{"formula": "PuO₂Cl₂", "sg": "Pnma", "xc": "ML-r2SCAN+U", "bulk elastic modulus [GPa]": 19.3}
{"formula": "MgFeCu2", "sg": "P-1", "xc": "ML-DFT-r2SCAN", "bulk elastic modulus [GPa]": 107}
{"formula": "α-samarium molybdate", "xc": "ML-DFT-r2SCAN", "bulk elastic modulus [GPa]": 74}
{"formula": "AlLaV2O7", "sg": "P63/mmc", "xc": "ML-DFT-r2SCAN", "bulk elastic modulus [GPa]": 183}
{"formula": "NiLaGa₃", "sg": "Cc", "xc": "ML-r2SCAN+rVV10", "bulk elastic modulus [GPa]": 89}
{"formula": "Pd₂ZnPtBa", "sg": "I4mm", "xc": "ML-DFT-r2SCAN", "bulk elastic modulus [GPa]": 91}
{"formula": "SnNiY₁₀Sb₄", "sg": "I422", "xc": "ML-DFT-r2SCAN", "bulk elastic modulus [GPa]": 65}
{"formula": "Ta₂Ba₃S₈", "sg": "P2/m", "xc": "ML-DFT-r2SCAN", "bulk elastic modulus [GPa]": 42.7}
{"formula": "Y2AlAs", "sg": "Amm2", "xc": "ML-DFT-r2SCAN", "bulk elastic modulus [GPa]": 78}
{"formula": "MoB₂O₆", "sg": "P2", "xc": "ML-DFT-r2SCAN", "bulk elastic modulus [GPa]": 32.5}
{"formula": "AlAg₄Ca₅", "sg": "P4/mmm", "xc": "ML-DFT-r2SCAN", "bulk elastic modulus [GPa]": 40.2}
{"formula": "La12Tm6Si3Te2O", "sg": "Cmmm", "xc": "ML-r2SCAN+rVV10", "bulk elastic modulus [GPa]": 50.6}
{"formula": "OSc2GeN", "sg": "P4/mmm", "xc": "ML-DFT-r2SCAN", "bulk elastic modulus [GPa]": 142}
{"formula": "ScBi₂YO₄", "sg": "P-3m1", "xc": "ML-DFT-r2SCAN", "bulk elastic modulus [GPa]": 117}
{"formula": "Sr4TaIn2PO12", "sg": "P21/c", "xc": "ML-DFT-r2SCAN", "bulk elastic modulus [GPa]": 159}
{"formula": "MgLa₃Sr₄", "sg": "P4/mmm", "xc": "ML-DFT-r2SCAN", "bulk elastic modulus [GPa]": 18.7}